Formula & Symmetry & Theory & Remark & Result \\
\hline
Fm-3m CaO(100) on P21/c As2Se3(010) & - & ML-r2SCAN+rVV10 with HSE06 band edges & - & barrier height for holes going from CaO to As$_{2}$Se$_{3}$ -0.2 eV \\
LiMg3Zn2 & R32 & ML-GGA-PBEsol & - & bulk resistivity at room temperature 9 uOhm cm \\
La7BN8 & P-1 & ML-r²SCAN & - & static dielectric constant κ 70 \\
cubic La$_{2}$O$_{3}$(110) on top of cubic YP(100) & - & ML-r2SCAN+rVV10 & this method failed a lab check & ideal work of separation (W$_{sep}$) 1.0 J m⁻² \\